Estimated by a model fitted to DFT

α-Al2O3, 1NN complex of B at a site normally held by Al with N occupying one O site by estimated HSE06 (remark: shallow levels aren't counted) → transition level above valence band (+3/+1) 1.74 eV
bulk 2H-WSe2, single Al atom replacing W immediately neighbouring the Al-on-W substitution by estimated HSE06 → binding energy (Fermi level at the valence band's top) 0.78 eV